Rough figures, taken from calculations and perturbed at random.

If you need the 2D migration barrier in the (0 0 1) plane for vacancy-mediated lanthanum diffusion on the gallium sublattice in gallium mononitride (GaN) (q = -3), approximate r²SCAN gives about 2.72 eV.
For interstitial fluorine diffusion in α-quartz germanium(IV) oxide (q = +1), we find the approximate r²SCAN [0 0 1] migration barrier to be about 0.98 eV.
Density functional theory with approximate r²SCAN puts the 2D migration barrier in the (0 0 1) plane for interstitial oxygen diffusion in hexagonal boron nitride (q = 0) at about 0.30 eV.
According to approximate HSE06, the [0 0 1] migration barrier for interstitial sodium diffusion in rutile germanium(IV) oxide (q = +1) equals about 0.2 eV.
In approximate r²SCAN, the migration barrier for 3D diffusion associated with vacancy-mediated cobalt diffusion on the tungsten sublattice in wolfram (W) is about 1.74 eV.
Property: migration barrier for 3D diffusion; system: vacancy-mediated tungsten diffusion on the gold sublattice in gold (Au); approximate r²SCAN value: 1.2 eV.
Method: approximate HSE06; property: 2D migration barrier in the (0 0 1) plane; structure: interstitial tantalum diffusion in rutile titanium(IV) oxide (q = +5) (remark: r2SCAN's barrier changed by -0.34 eV from the smaller supercell to the larger, so it may not be converged in the cell's size; In r2SCAN another form that isn't compact lies up to 0.2 eV below the one that the barrier counts from); value: 1.16 eV.
We consider interstitial phosphorus diffusion in gallium(III) antimonide (GaSb) (q = +1), for which the approximate HSE06 migration barrier for 3D diffusion is 0.94 eV.
Within the approximate r²SCAN approximation, the migration barrier for 3D diffusion for interstitial tungsten diffusion in gallium monoarsenide (GaAs) (q = +2, unpaired electrons: 2) (remark: The search reached its limit of time before it had tried every likely hop, so a lower path is likelier than usual; If the spin changes on the way, to 4 unpaired electrons, the barrier in r2SCAN could be as low as 1.17 eV; If the spin changes on the way, to 4 unpaired electrons, the barrier in HSE06 could be as low as 1.24 eV) takes the value 1.53 eV.
Our approximate r²SCAN estimate of the migration barrier for 3D diffusion for interstitial arsenic diffusion in gallium monophosphide (GaP) (q = +1) is about 1.08 eV.
The migration barrier for 3D diffusion for Cl migration by the interstitial mechanism in GaN (P63mc, wurtzite, charge +1), according to approximate r²SCAN, is about 0.65 eV.
Using approximate r²SCAN, we find that the migration barrier for 3D diffusion for vacancy-mediated carbon diffusion on the silicon sublattice in elemental silicon (Si) (q = 0, unpaired electrons: 2) (remark: If the spin changes on the way, to 0 unpaired electrons, the barrier in r2SCAN could be as low as 2.46 eV; If the spin changes on the way, to 0 unpaired electrons, the barrier in HSE06 could be as low as 2.37 eV) is about 2.5 eV.
The approximate HSE06 number for the 2D migration barrier in the (0 0 1) plane of interstitial zinc diffusion in bulk 2H-moly disulfide (q = +2) is 0.03 eV.
The approximate r²SCAN value of the [0 0 1] migration barrier for vacancy-mediated tungsten diffusion on the tin sublattice in rutile tin(IV) oxide (q = -2) is 3.6 eV.
[approximate r²SCAN] The 2D migration barrier in the (0 0 1) plane for interstitial boron diffusion in bulk 2H-tungsten(IV) sulfide (q = -1) is about 1.41 eV.
The approximate r²SCAN functional places the [0 0 1] migration barrier for interstitial arsenic diffusion in zircon-type ZrSiO4 (q = -1) at about 0.3 eV.
